ML-r²SCAN gives tetragonal YCo4In6 (space group I-42m) a permittivity at 633 nm (ε2) of 23.9.